Machine-learning estimates for known or invented materials:

[ML-hybrid DFT (HSE06)] spinel ZnSc2Te4, substitutional Br impurity at the Te site (remark: further charges may be stable): (+1/0) level relative to the valence band maximum = 0.54 eV
[ML-DD-RSH-CAM] KGdHfO4 (P-421m), Gd vacancy (remark: further charges may be stable): (+1/0) level relative to the valence band maximum = 1.93 eV
[ML-r²SCAN with HSE06 band edges] MgGeO3 (Cmcm), substitutional Al impurity at the Mg site (remark: further charges may be stable): (+1/0) level relative to the valence band maximum = 4.74 eV
[ML-DD-RSH-CAM] Bi2AsS2 (C2/m), substitutional Cl impurity at the S site (remark: further charges may be stable): (+1/0) level relative to the valence band maximum = 0.60 eV